Values estimated by a neural network for materials that may not exist:

Li2YCuI6 [Pmn21]; ML-r²SCAN+rVV10; cohesion energy: 3.2 eV per atom